Np3AcTe (space group P4/nmm)
functional: ML-r2SCAN+rVV10
G: 32.0 GPa

monoclinic germanium monosulfide (space group Pm, no. 6)
functional: ML-r2SCAN+D4
G: 19.8 GPa

tetragonal RhIr2Ga3Mn4Hf (space group I4/mmm, no. 139)
functional: ML-r2SCAN+rVV10
G: 73 GPa

Co(0001) coating on zinc blende-type BN(110)
functional: ML-r2SCAN+rVV10 with HSE06 band edges
Ec − EF at the interface: 3.02 eV